Estimated by a model fitted to DFT

With estimated r2SCAN+rVV10, we obtain for face-centered cubic Pt(100) on top of face-centered cubic Al(100) an interface separation energy of 6.08 J/m^2.
Calculations on rhombohedral CaCN<sub>2</sub>(01-12) on top of t-ZrO<sub>2</sub>(100) with estimated r2SCAN+rVV10 yield an interface separation energy of 1.88 J/m^2.